Estimates, from a fitted model

# ML-estimated zero-frequency dielectric constant; ML-estimated band gap energy [electronvolts]; ML-estimated formation enthalpy [eV/atom]; ML-estimated Debye temperature [K]; ML-estimated mean atomic volume [Å³]
monoclinic CaO8TiV2 (P2/c) 16.6 2.62 -2.8 467 12.53
Fe2B3HO8 11.6 2.59 -2.1 617 9.10
Sr0.05Ba1.87Nd0.04Ce0.04MgGe2O7 8.9 5.18 -2.7 375 16.13
Li2V8Zn6O27 10.4 2.68 -2.2 420 12.54
Y0.1Ti0.9S1.943 70 0.69 -1.5 337 19.62
Cs2Na3C6SClO4 6.2 3.91 -1.1 245 18.88
Ba4V2O9 (barium vanadium oxide) 14.0 3.51 -3.1 314 17.02
Sr3CaGe11Pt3O32 9.4 2.99 -2.0 370 13.68
orthorhombic Na1.4Ti0.6Cr0.99O4 (sodium titanium chromium oxide) (Pnma) 20.7 1.51 -2.4 476 12.08
DyNb0.05Cr0.95O3 (dysprosium niobium chromium oxide) 18.7 2.95 -3.2 519 11.05
TiCr4Se4O4 19.3 0.55 -1.6 343 15.47
Fe3Sb2H16O16 9.6 2.72 -1.2 455 8.37
CaGeP2 17.6 1.80 -0.66 318 22.4
Ba2TbNbTi0.018O5.134Se0.906 31.9 2.21 -3.2 331 17.33
Sr4EuB3O10 10.6 3.41 -3.2 391 13.48
Ca2Ge2O7Sr 11.4 5.18 -2.8 395 14.57
Mn2Ni7F18 (manganese nickel fluoride) 5.0 5.90 -2.4 443 11.46
Pr0.6Bi1.4Ru2O6.94 30.6 0.07 -1.6 405 12.31
Li6FeW3S10 11.7 1.13 -1.1 297 17.10
Sr4Mg2Fe2W3O18 22.3 2.28 -2.7 440 11.87
CaGeNb2O8 20.7 4.18 -2.8 460 11.91
NdTiVO6 (Pnma) 22.3 2.78 -3.2 453 12.91
Sr2In2C10Br2O11 (C2/c) 5.7 3.72 -1.2 242 17.12
SnSe0.98S0.02 34.1 0.88 -0.45 189 26.7
Sr4YB3S10 10.6 3.18 -1.6 291 22.7
PrZn4B3S10 10.0 2.96 -1.0 304 19.79
Ca2Ba(HSeO3)2(SeO3)2 8.2 4.97 -1.8 294 14.78
SbF5 (antimony(V) fluoride) 4.89 6.38 -2.3 234 15.06
SrTaS2N 52 1.41 -1.6 316 18.79
Si8N6O7 6.0 6.54 -2.2 808 11.93
FeTeCu3O7 13.7 1.89 -1.1 409 11.35
Ba2TbNb0.96Ta0.04Ce0.018O6.036 41.1 3.73 -3.4 419 15.20